Task: estimate the ML-r2SCAN meta-GGA result for a (100)-oriented surface of orthorhombic holmium aluminate.
Answer: γ_surf 1.78 J/m2

Q: What does ML-r²SCAN+rVV10 give for the (0001) surface of Bi3AsTe3S3 (space group R3m)?
A: The γ_surf is 0.17 J/m2.